These calculated values have been blurred a little, so none is exact

{"compound": "β-Ga2O3", "system": "nearest-neighbour pair of one H atom in an interstitial position and a single F atom replacing O", "method": "approximate HSE06", "pair binding energy (F_O(+1) + H_i(+1) → F_O–H_i(+2)) [eV]": -0.33}
{"compound": "3C-SiC", "system": "missing C atom paired with a vacant Si site", "method": "approximate HSE06", "remark": "v_Si can rearrange into a lower defect", "binding energy associated with v_C(0) + v_Si(-1) → v_C–v_Si(-1) [eV]": 3.71}
{"compound": "α-Al2O3", "system": "Zn occupying one Al site directly beside Zr substituting for Al", "method": "approximate HSE06", "binding energy (attraction positive) for Zn_Al(-1) + Zr_Al(0) → Zn_Al–Zr_Al(-1) [eV]": 0.55}
{"compound": "monoclinic HfO2", "system": "V_O defect next to the Ba_Hf substitutional defect", "method": "approximate HSE06", "remark": "the host may rearrange around Ba_Hf(0)", "binding energy (positive if they attract) (between neutral defects) [eV]": 7.76}